Machine-learning estimates, not calculations

Q: What does surrogate HSE give for Cl on Si's site next to In on Si's site in diamond cubic Si (space group Fd-3m)?
A: The pair binding energy (> 0 is attractive) for Cl<sub>Si</sub><sup>+1</sup> + In<sub>Si</sub><sup>-1</sup> -> (Cl<sub>Si</sub>-In<sub>Si</sub>)<sup>0</sup> is 1.64 eV.

Q: What does ML-predicted HSE give for C on N's site next to interstitial vanadium (V, which isn't a vacancy) in wurtzite AlN (space group P63mc)?
A: The pair binding energy (> 0 is attractive) for C<sub>N</sub><sup>-1</sup> + vanadium<sub>i</sub><sup>+1</sup> -> (C<sub>N</sub>-vanadium<sub>i</sub>)<sup>0</sup> is 1.31 eV.

Q: What does ML-HSE give for a pair made of an interstitial fluorine atom and gallium at the carbon position (F<sub>i</sub>–Ga<sub>C</sub>) in 3C-carborundum?
A: The pair binding energy (> 0 is attractive) for Ga<sub>C</sub><sup>-1</sup> + F<sub>i</sub><sup>-1</sup> -> (Ga<sub>C</sub>-F<sub>i</sub>)<sup>-2</sup> is -0.11 eV.

Q: What does estimated HSE give for Cu on B's site next to interstitial O in zinc-blende BAs?
A: The pair binding energy (> 0 is attractive) for Cu<sub>B</sub><sup>+1</sup> + O<sub>i</sub><sup>0</sup> -> (Cu<sub>B</sub>-O<sub>i</sub>)<sup>+1</sup> is 0.36 eV.

Q: What does ML-predicted HSE give for C on O's site next to Sn on Hf's site in HfO2 (space group Pca21)?
A: The pair binding energy (> 0 is attractive) for neutral defects is 0.95 eV.

Task: estimate the surrogate HSE result for a pair made of a substitutional tin dopant and a substitutional fluorine dopant (Sn<sub>C</sub>–F<sub>C</sub>) in diamond (carbon).
Answer: pair binding energy (> 0 is attractive) for neutral defects 4.18 eV

Task: estimate the ML-estimated HSE result for a pair made of an interstitial chlorine atom and tin at the aluminum position (Cl<sub>i</sub>–Sn<sub>Al</sub>) in α-aluminum(III) oxide (space group R-3c).
Answer: pair binding energy (> 0 is attractive) for Fermi energy at the conduction band edge 0.44 eV

Q: What does ML-estimated HSE give for a pair made of lithium at the zinc position and arsenic at the oxygen position (Li<sub>Zn</sub>–As<sub>O</sub>) in wurtzite zinc monoxide?
A: The pair binding energy (> 0 is attractive) for As<sub>O</sub><sup>+1</sup> + Li<sub>Zn</sub><sup>0</sup> -> (As<sub>O</sub>-Li<sub>Zn</sub>)<sup>+1</sup> is 2.06 eV.